Please note that all values here are machine-learned estimates of the indicated method's results, not actual calculations or measurements. Some random noise has been added.

Within ML-estimated r2SCAN+rVV10, the relaxed separation energy per unit area for the Ag(001)-on-Mo2C(111) (ζ-Fe2N structure) interface carrying 4.1e14 B atoms per square centimetre (remark: this method has passed no lab check, and failed one on pairs that react) comes to 2.31 J/m².
The short answer is that the ML-estimated r2SCAN+rVV10 impurity-modified work of separation for Na(110) on B-ended TiB2(0001) (aluminium diboride structure) with 12.6 Al atoms per square nanometre between them (remark: this method has passed no lab check, and failed one on pairs that react) is 1.5 J/m2.
For the interface between TiAl(101) and anti-rutile-type Ti2N(101) containing 8.8 atoms of O per square nanometre (remark: not checked against measurements), we find the ML-estimated r2SCAN work of separation (relaxed separated slabs minus the joined interface, per unit area, with the impurity on its preferred side) to be 2.4 J/m2.
The ML-estimated r2SCAN impurity-modified work of separation for the interface between Mo(110) and Nb2O5(111) (B-type pentoxide structure) containing 0.43 ML of H (remark: not checked against measurements) is 1.0 J/m2.
Method: ML-estimated r2SCAN+rVV10; property: work of adhesion (energy per area to part the interface into relaxed surfaces, leaving the impurity where the energy is lower); structure: a layer of Ba(110) on a substrate of rock salt-type TiN(110) with a sheet density of 3.0e14 C atoms per cm² sandwiched between them (remark: this method has passed no lab check, and failed one on pairs that react); value: 2.1 J/m2.
The ML-estimated r2SCAN prediction for the relaxed work of adhesion of the Sn(100)-on-Sc-ended ScB2(0001) (aluminium diboride structure) interface carrying an amount of N equivalent to 1.08 ML (remark: not checked against measurements) is about 1.7 J/m2.
What does ML-estimated r2SCAN+rVV10 give for the relaxed separation work (lower of the values for leaving the impurity on the film or on the substrate) of an overlayer of Os(0001) on B-ended aluminium diboride-type TiB2(0001) with O at a dose of 5.4e14 cm^-2 at the buried interface (remark: this method has passed no lab check, and failed one on pairs that react)? 1.59 J/m².
Method: ML-estimated r2SCAN+rVV10; property: interfacial work of separation; structure: VC(110) (rock salt structure) coated with Sn(100), with H at a coverage of 2/3 ML at the boundary (remark: this method has passed no lab check, and failed one on pairs that react); value: about 1.2 J/m².
Estimated separation energy per unit area (after relaxation, impurity kept on the side that minimizes the energy) for a layer of Sb(0001) on a substrate of SrF2(111) (fluorite structure) with Al at 10.8 atoms per nm² sandwiched between them (remark: this method failed a lab check: a work of adhesion's change between two substrates) (ML-estimated r2SCAN+rVV10): 0.4 J/m².
